Estimated by a model fitted to DFT

| crystal | theory | remark | work of separation [J/m²] |
|---|---|---|---|
| Ga(010) on RuO2(101) (rutile structure) | ML-estimated r2SCAN+rVV10 | this method has passed no lab check, and failed one on pairs that react | 2.44 |
| film of CuAl(10-1) on KTbS2(10-11) | ML-estimated r2SCAN+rVV10 | this method failed a lab check: work of separation | 0.94 |
| P63/mmc Zn(0001) on P-3m1 Li2CeP2(0001) | ML-estimated r2SCAN+rVV10 | this method failed a lab check: work of separation | 0.85 |
| P63/mmc Be(0001) on Fm-3m VN(100) | ML-estimated r2SCAN+rVV10 | - | 1.86 |